Surrogate-model predictions

- zircon-type hafnium(IV) silicate, defect pair of Y at the Si position and Mg at the Si position: estimated DFT-HSE06 pairing energy (energy cost of separating the pair) for Mg_Si^0 + Y_Si^0 -> (Mg_Si-Y_Si)^0 1.07 eV
- monoclinic hafnium zirconate (HfZrO4) (space group Pc, monoclinic), defect pair of Y at the Zr position and As at the Zr position, ordered arrangement of the alloy atoms: estimated DFT-HSE06 pairing energy (energy cost of separating the pair) for As_Zr^-3 + Y_Zr^-1 -> (As_Zr-Y_Zr)^-4 -0.2 eV
- tetragonal tin(II) oxide, defect pair of S at the O position and Hf at the Sn position: estimated DFT-HSE06 pairing energy (energy cost of separating the pair) for Hf_Sn^0 + S_O^0 -> (Hf_Sn-S_O)^0 -0.04 eV
- wurtzite gallium mononitride, defect pair of Y at the Ga position and Cl at the N position: ML-predicted DFT-HSE06 pairing energy (energy cost of separating the pair) for E_F = E_v + E_g/2 0.13 eV
- InGaZnO4 (space group P2/m), Al on Ga's site next to Si on O's site, an ordered alloy: ML-DFT-HSE06 pairing energy (energy cost of separating the pair) for Al_Ga^0 + Si_O^-1 -> (Al_Ga-Si_O)^-1 -0.12 eV
- tungstenite (tungsten(IV) sulfide) (space group P63/mmc, hexagonal), defect pair of Nb at the W position and La at the W position: surrogate DFT-HSE06 pairing energy (energy cost of separating the pair) for E_F = E_v + E_g/2 -0.36 eV
- β-Ga2O3 (space group C2/m), Cd on Ga's site next to P on Ga's site: estimated DFT-HSE06 pairing energy (energy cost of separating the pair) for Cd_Ga^-1 + P_Ga^+2 -> (Cd_Ga-P_Ga)^+1 1.06 eV
- h-boron nitride (space group P63/mmc, hexagonal), defect pair of Hf at the B position and Be at the B position: surrogate DFT-HSE06 pairing energy (energy cost of separating the pair) for Be_B^-1 + Hf_B^0 -> (Be_B-Hf_B)^-1 0.41 eV
- zinc-blende SiGe, defect pair of the vanadium interstitial and C at the Si position, ordered arrangement of the alloy atoms: ML-predicted DFT-HSE06 pairing energy (energy cost of separating the pair) for C_Si^0 + vanadium_i^+2 -> (C_Si-vanadium_i)^+2 0.26 eV
- ZB indium monophosphide, defect pair of Ga at the P position and Ga at the P position: surrogate DFT-HSE06 pairing energy (energy cost of separating the pair) for Ga_P^0 + Ga_P^0 -> (Ga_P-Ga_P)^0 0.85 eV
- alpha-quartz SiO2 (space group P3221), Ga on Si's site next to interstitial Cr: ML-DFT-HSE06 pairing energy (energy cost of separating the pair) for Ga_Si^-1 + Cr_i^+1 -> (Ga_Si-Cr_i)^0 1.48 eV
- rutile tin(IV) oxide (space group P42/mnm, tetragonal), defect pair of a Sn interstitial and Cu at the Sn position: ML-estimated DFT-HSE06 pairing energy (energy cost of separating the pair) for n-type limit, E_F = E_c 4.28 eV
- alpha-aluminum(III) oxide, defect pair of Se at the O position and Ga at the Al position: surrogate DFT-HSE06 pairing energy (energy cost of separating the pair) for Ga_Al^0 + Se_O^+2 -> (Ga_Al-Se_O)^+2 0.3 eV
- 4H-carborundum, defect pair of the vanadium interstitial and the K interstitial: estimated DFT-HSE06 pairing energy (energy cost of separating the pair) for K_i^+1 + vanadium_i^0 -> (K_i-vanadium_i)^+1 0.57 eV
- A-lanthanum sesquioxide, defect pair of I at the O position and F at the O position: ML-DFT-HSE06 pairing energy (energy cost of separating the pair) for neutral defects 1.13 eV
- wurtzite aluminium nitride, defect pair of the Fe interstitial and Sc at the Al position: surrogate DFT-HSE06 pairing energy (energy cost of separating the pair) for Sc_Al^0 + Fe_i^+3 -> (Sc_Al-Fe_i)^+3 0.19 eV